{"compound": "P21/m ZrTe3(001) on I41/a SrWO4(001)", "method": "ML-r2SCAN+rVV10 with HSE06 band edges", "remark": "this method failed a lab check", "electron Schottky barrier [eV]": 2.8}
{"compound": "WB2(0001) on top of RbCl(110)", "method": "ML-r2SCAN+rVV10 with HSE06 band edges", "remark": "this method failed a lab check", "electron Schottky barrier [eV]": 1.7}
{"compound": "SrPd2(100) on top of NaH(100)", "method": "ML-r2SCAN+rVV10 with HSE06 band edges", "remark": "this method failed a lab check", "electron Schottky barrier [eV]": 1.6}
{"compound": "Ti2AlC(0001) on top of CrSi2(10-10)", "method": "ML-r2SCAN+rVV10 with HSE06 band edges", "remark": "this method failed a lab check", "electron Schottky barrier [eV]": 1.1}